ML-r2SCAN predicts that SiO2/HfO2 (amorphous, oxide dipole layer with Be/Tl = 75/25) (remark: a learned potential made the glass; this method failed a lab check; the HfO2 is largely crystalline) has a ΔVT of -0.296 V.
ML-r2SCAN gives amorphous SiO2/HfO2 with a dipole layer of B oxide (remark: a learned potential made the glass; this method failed a lab check; the HfO2 is largely crystalline) a ΔVT of -0.140 V.
ML-r2SCAN gives amorphous SiO2/HfO2 with an oxide layer of 50% Cs and 50% Dy, at 3.6×10¹⁴ cations/cm² (remark: a learned potential made the glass; this method failed a lab check; the HfO2 is largely crystalline) a ΔVT of -1.156 V.
ML-r2SCAN gives SiO2/HfO2 (amorphous, oxide dipole layer with La/Sr = 75/25) (remark: a learned potential made the glass; this method failed a lab check; the HfO2 is largely crystalline) a ΔVT of -0.815 V.
ML-r2SCAN gives amorphous SiO2/HfO2 with an oxide layer of 50% P and 50% Yb, at 3.6×10¹⁴ cations/cm² (remark: a learned potential made the glass; this method failed a lab check; the HfO2 is largely crystalline) a ΔVT of -0.230 V.
ML-r2SCAN predicts that SiO2/HfO2 (amorphous, oxide dipole layer with Sr/Te = 75/25) (remark: a learned potential made the glass; this method failed a lab check; the HfO2 is largely crystalline) has a ΔVT of -1.024 V.
ML-r2SCAN predicts that amorphous SiO2/HfO2 with an oxide layer of 75% Nb and 25% B (remark: a learned potential made the glass; this method failed a lab check; the HfO2 is largely crystalline) has a ΔVT of -0.222 V.
ML-r2SCAN predicts that amorphous SiO2/HfO2 with an oxide layer of 50% Rb and 50% Tb (remark: a learned potential made the glass; this method failed a lab check; the HfO2 is largely crystalline) has a ΔVT of -1.210 V.